All results below come from a machine-learned surrogate that estimates what the named method would give; none is a calculation or measurement. Some random noise has been added.

This section concerns a vacancy of Ge next to Nb on Si's site in zinc-blende SiGe (F-43m, an ordered alloy), whose pairing energy for neutral pair from neutral constituents (> 0 is attractive) in surrogate HSE06 is 2.47 eV.
In the surrogate HSE06 description of the Pd-Te pair (Pd_Si–Te_Si) in diamond cubic Si, the binding energy E_b for neutral pair from neutral constituents (positive if bound) is 2.5 eV.
If surrogate HSE06 is used for a vacancy with two Sn and one Si on neighbouring lattice sites in Ge, the resulting cluster binding energy (isolated neutral vacancy and dopants minus the neutral cluster) is 1.34 eV.
Q: What is the surrogate HSE06 interstitial-to-cluster binding energy for diamond-cubic Ge (Fd-3m) containing a single oxygen interstitial attached to a vacancy whose nearest neighbours include four C (remark: all defects neutral)? A: 1.8 eV.
The complex binding energy (isolated defects minus complex) for neutral pair from neutral constituents that surrogate HSE06 assigns to the complex formed by an In-for-Si substitution and an interstitial H atom in zinc-blende Si0.5Ge0.5 (an ordered alloy) is about 1.7 eV.
The surrogate HSE06 result for the association energy (positive means attraction) for neutral pair from neutral constituents of the Mn interstitial next to a Mg substitutional in Ge (germanium) is 1.87 eV.
This section concerns a substitutional Fe atom next to an interstitial Na atom (Fe_Si–Na_i) in diamond cubic Si, whose E_bind for neutral pair from neutral constituents (positive = bound) in surrogate HSE06 is about 1.54 eV.
In surrogate HSE06, the binding energy E$_{b}$ (energy cost of separating the pair) for neutral pair from neutral constituents associated with a defect pair of an interstitial H atom and a substitutional Sr impurity at the Si site in zincblende SiGe (F-43m, No. 216, atomically ordered alloy) is 2.7 eV.
